Surrogate-model predictions

| Crystal | Space group | Case | Functional | Result |
|---|---|---|---|---|
| cubic zinc telluride | - | C_Zn–La_Zn complex | ML-DFT-HSE06 | binding energy (positive if they attract) (C_Zn(+2) + La_Zn(+1) → C_Zn–La_Zn(+3)) -0.15 eV |
| beta-gallium oxide | C2/m | Crᵢ–Naᵢ complex | estimated DFT-HSE06 | binding energy (positive if they attract) (Fermi level at mid-gap) -0.55 eV |
| monoclinic HZO | Pc | P_Zr–Cᵢ complex, compositionally ordered alloy | ML-estimated DFT-HSE06 | binding energy (positive if they attract) (Fermi level at the host's own trapped hole's level) 0.97 eV |
| zincblende gallium arsenide | F4̄3m | Cu_Ga–Fᵢ complex | ML-DFT-HSE06 | binding energy (positive if they attract) (Cu_Ga(-1) + F_i(+1) → Cu_Ga–F_i(0)) 0.58 eV |
| 4H-silicon carbide | - | Ti_Si–Feᵢ complex | surrogate DFT-HSE06 | binding energy (positive if they attract) (Fermi level at the conduction band's bottom) 0.79 eV |
| bixbyite indium oxide | - | P_In–Si_In complex | ML-DFT-HSE06 | binding energy (positive if they attract) (Fermi level at the conduction band's bottom) 0.84 eV |
| monoclinic hafnium oxide | - | Be_Hf–Crᵢ complex | estimated DFT-HSE06 | binding energy (positive if they attract) (Be_Hf(-1) + Cr_i(+3) → Be_Hf–Cr_i(+2)) 3.69 eV |
| α-SnO | - | Nb on Sn's site next to Re on Sn's site | surrogate DFT-HSE06 | binding energy (positive if they attract) (Nb_Sn(+1) + Re_Sn(+1) → Nb_Sn–Re_Sn(+2)) -0.04 eV |
| wurtzite gallium nitride | P6₃mc | B_Ga–B_Ga complex | ML-predicted DFT-HSE06 | binding energy (positive if they attract) (B_Ga(0) + B_Ga(0) → B_Ga–B_Ga(0)) -0.05 eV |
| diamond cubic silicon | - | Ge_Si–Pd_Si complex | ML-DFT-HSE06 | binding energy (positive if they attract) (Ge_Si(0) + Pd_Si(+1) → Ge_Si–Pd_Si(+1)) 0.07 eV |
| θ-alumina | C2/m | Sn_Al–Liᵢ complex | ML-estimated DFT-HSE06 | binding energy (positive if they attract) (Fermi level at the valence band's top) -0.51 eV |
| rutile tin dioxide | - | Mg_Sn–Ti_Sn complex | ML-DFT-HSE06 | binding energy (positive if they attract) (Fermi level at the conduction band's bottom) 0.27 eV |
| C-type yttrium oxide | - | beryllium replacing yttrium complexed with an interstitial vanadium atom | ML-DFT-HSE06 | binding energy (positive if they attract) (Be_Y(-1) + vanadium_i(-1) → Be_Y–vanadium_i(-2)) 1.28 eV |
| diamond-cubic Ge | Fd-3m | Zn on Ge's site next to interstitial K | ML-DFT-HSE06 | binding energy (positive if they attract) (Zn_Ge(-2) + K_i(+1) → Zn_Ge–K_i(-1)) 0.71 eV |
| zincblende boron arsenide | - | Mg_B–Hᵢ complex | ML-estimated DFT-HSE06 | binding energy (positive if they attract) (between neutral defects) 1.93 eV |
| β-silicon nitride | P6₃/m | Cd_Si–Lu_Si complex | surrogate DFT-HSE06 | binding energy (positive if they attract) (Cd_Si(-1) + Lu_Si(-1) → Cd_Si–Lu_Si(-2)) -0.19 eV |
| zircon (ZrSiO₄) | - | Be_Zr–La_Si complex | ML-DFT-HSE06 | binding energy (positive if they attract) (Be_Zr(+1) + La_Si(+1) → Be_Zr–La_Si(+2)) 2.32 eV |
| wurtzite aluminum nitride | P6₃mc | As_N–Si_Al complex | ML-predicted DFT-HSE06 | binding energy (positive if they attract) (As_N(0) + Si_Al(+1) → As_N–Si_Al(+1)) 0.35 eV |
| zincblende gallium antimonide | - | Fᵢ–Kᵢ complex | surrogate DFT-HSE06 | binding energy (positive if they attract) (between neutral defects) 1.24 eV |
| wurtzite zinc oxide | - | Cl_O–Mo_Zn complex | estimated DFT-HSE06 | binding energy (positive if they attract) (Fermi level at the conduction band's bottom) -0.37 eV |
| zincblende gallium phosphide | - | Cl_P–Si_Ga complex | ML-estimated DFT-HSE06 | binding energy (positive if they attract) (Cl_P(+2) + Si_Ga(+1) → Cl_P–Si_Ga(+3)) -1.02 eV |
| zircon-type hafnium silicate | - | Br_O–La_Hf complex | surrogate DFT-HSE06 | binding energy (positive if they attract) (Br_O(+2) + La_Hf(0) → Br_O–La_Hf(+2)) 0.77 eV |
| monoclinic IGZO | P2/m | Si_Ga–Ti_In complex, compositionally ordered alloy | ML-predicted DFT-HSE06 | binding energy (positive if they attract) (Si_Ga(+1) + Ti_In(+1) → Si_Ga–Ti_In(+2)) -0.21 eV |
| cubic indium phosphide | F4̄3m | Se_P–Y_In complex | ML-estimated DFT-HSE06 | binding energy (positive if they attract) (Se_P(+1) + Y_In(0) → Se_P–Y_In(+1)) 0.08 eV |
| hexagonal lanthanum oxide | P3̄m1 | Sn_La–Cᵢ complex | ML-estimated DFT-HSE06 | binding energy (positive if they attract) (Sn_La(-3) + C_i(-2) → Sn_La–C_i(-5)) 0.26 eV |
| α-quartz silica | P3₂21 | N_O–Cuᵢ complex | surrogate DFT-HSE06 | binding energy (positive if they attract) (N_O(-1) + Cu_i(+1) → N_O–Cu_i(0)) 2.01 eV |
| tetragonal SrTiO3 | I4/mcm | N on O's site next to Si on O's site | ML-predicted DFT-HSE06 | binding energy (positive if they attract) (between neutral defects) 1.63 eV |
| cubic carbon | Fd3̄m | P_C–Naᵢ complex | estimated DFT-HSE06 | binding energy (positive if they attract) (between neutral defects) 1.39 eV |
| rocksalt magnesium oxide | - | Al_Mg–Liᵢ complex | ML-estimated DFT-HSE06 | binding energy (positive if they attract) (Fermi level at mid-gap) -0.37 eV |
| 2H-molybdenum disulfide | - | interstitial iron atom complexed with an interstitial vanadium atom | estimated DFT-HSE06 | binding energy (positive if they attract) (Fe_i(0) + vanadium_i(0) → Fe_i–vanadium_i(0)) 0.64 eV |
| h-boron nitride | P6₃/mmc | C_B–Si_N complex | estimated DFT-HSE06 | binding energy (positive if they attract) (C_B(+1) + Si_N(+1) → C_B–Si_N(+2)) 0.14 eV |
| baddeleyite (zirconia) | - | Ga_O–Sc_Zr complex | ML-predicted DFT-HSE06 | binding energy (positive if they attract) (Ga_O(+1) + Sc_Zr(-1) → Ga_O–Sc_Zr(0)) 0.78 eV |